Task: estimate the ML-r2SCAN meta-GGA result for InRh3Ba2 (R-3m, #166).
Answer: estimated energy band gap 0.0 eV

Q: What does ML-r2SCAN meta-GGA give for a RuAu2O5(10-12) slab (P63mc, #186)?
A: The surface energy γ is 0.5 J m⁻².

Q: What does ML-r2SCAN meta-GGA give for Ni6Sr5C4 (C2/m, #12)?
A: The plasma frequency is 2.2 eV.

Q: What does ML-r2SCAN+rVV10 with HSE06 band edges give for a CsCl-type HoHg(110) contact on orthorhombic Cd2GeAs4(001) (remark: this method failed a lab check; 4f levels left out)?
A: The n-type Schottky barrier is 0.5 eV.

Q: What does ML-HSE06 on a learned potential's paths give for Ga diffusion via vacancies in Ga4C3 (R-3m, #166) (ion charge: 3, path: the easiest)?
A: The diffusion barrier is 0.8 eV.

Task: estimate the ML-r2SCAN meta-GGA result for H/C site exchange in C5H10 (P21/c, #14) (charge: 0).
Answer: formation energy of a close antisite pair 1.4 eV

Q: What does ML-r2SCAN meta-GGA give for Zr4YLa3O14 (R-3m, #166)?
A: The estimated energy band gap is 4.2 eV.

Q: What does ML-r2SCAN meta-GGA give for Sn8Ni3Mg4 (P-4m2, #115)?
A: The G-modulus is 22 GPa.

Task: estimate the ML-HSE06 with spin–orbit coupling result for the Si0.46875Ge0.53125/Si0.90625Ge0.09375 heterojunction, strained to Si0.625Ge0.375 (001) (remark: this method failed a lab check).
Answer: band offset CBM(Si0.90625Ge0.09375) − CBM(Si0.46875Ge0.53125) -0.4 eV

Q: What does ML-r2SCAN meta-GGA give for amorphous Si37Al32Y31 oxide (remark: a learned potential made the glass)?
A: The formation energy per atom is -3.3 eV/atom.

Q: What does ML-r2SCAN with HSE06 band edges give for PdCoO2 in contact with 4H-SiC(000-1) (remark: this method failed a lab check)?
A: The n-type Schottky barrier is 1.8 eV.

Q: What does ML-HSE06 hybrid DFT give for Mo8Zn3MnO24 (P4/mmm, #123)?
A: The estimated energy band gap is 1.0 eV.

Task: estimate the ML model of a dielectric-dependent hybrid with spin–orbit coupling result for the KTa0.5Sb0.5O3/SrGeO3 heterojunction, strained to SrTiO3 (001) (remark: this method failed a lab check).
Answer: band offset CBM(SrGeO3) − CBM(KTa0.5Sb0.5O3) -2.6 eV

Q: What does ML-r2SCAN meta-GGA give for a Gd4SiS3(10-17) slab (R-3m, #166)?
A: The work function Φ is 2.9 eV.

Task: estimate the ML-r2SCAN meta-GGA result for amorphous Si32Hf32La28Al8 oxynitride with 14% N (remark: a learned potential made the glass).
Answer: static dielectric constant ε0 15

Q: What does ML-HSE06 hybrid DFT give for a Rb3O3P(100) slab (I4cm, #108) (from the bulk band edges)?
A: The IP is 2.4 eV.

Task: estimate the ML-r2SCAN+rVV10 result for Bi3Cu3NpK4S10 (P-1, #2).
Answer: electron band mass 8 m_e

Q: What does ML-r2SCAN+rVV10 give for Tc2Re3Nd5Cs10N20 (P-1, #2)?
A: The G-modulus is 18 GPa.

Task: estimate the ML-HSE06 hybrid DFT result for a VLi3Se2S2(010) slab (Cmm2, #35) (from the bulk band edges).
Answer: IP 6.3 eV

Task: estimate the ML-r2SCAN+rVV10 with HSE06 band edges result for the Zn(0001)–NaCl(110) interface.
Answer: n-type Schottky barrier 2.8 eV

Task: estimate the ML-r2SCAN meta-GGA result for Ti6Ge3MoW2N18 (P1, #1).
Answer: electron band mass 1.0 m_e

Q: What does ML-r2SCAN meta-GGA give for Ag6Po2AsPt6O (P4/mmm, #123)?
A: The plasma frequency is 3.9 eV.

Task: estimate the ML-r2SCAN+rVV10 result for MnMg2Te3 (Imm2, #44).
Answer: heat of formation -0.9 eV/atom

Task: estimate the ML-r2SCAN meta-GGA result for a Ti2PtNi2O8(111) slab (C2/m, #12).
Answer: surface energy γ 1.2 J m⁻²